| Formula | Symmetry | Functional | ω$_{p}$ [eV] |
|---|---|---|---|
| HfTi3Pd2 | P4mm | ML-DFT (r2SCAN) | 3.92 |